Surrogate-model predictions

ML-HSE06 predicts that interstitial Cr with Fe at a site normally held by Al as its nearest neighbour in corundum (Al2O3) (remark: shallow levels aren't counted) has a transition level above valence band (+1/0) of 4.1 eV.
ML-HSE06 gives a complex of a C atom occupying an O site and Y substituting for Si in quartz (SiO2) in P3221 (remark: shallow levels aren't counted) a 0/-1 level relative to the VBM of 4.68 eV.
estimated HSE06 gives a complex of Re in place of one Hf atom and a H_i interstitial in monoclinic HfO2 in P21/c (remark: shallow levels aren't counted) a -2/-3 level relative to the VBM of 5.53 eV.
ML-HSE06 gives Fe on Si's site next to N on C's site in 4H-SiC in P63mc (remark: shallow levels aren't counted) a 0/-1 level, VBM-referenced of 2.34 eV.
surrogate HSE06 predicts that the Ca_Si-Se_Si complex in silicon (remark: shallow levels aren't counted) has a transition level above valence band (+1/0) of 0.26 eV.
surrogate HSE06 predicts that substitutional F on the O site next to Fe occupying one Zr site in monoclinic ZrO2 (remark: shallow levels aren't counted) has a position of the +1/0 level above the VBM of 0.97 eV.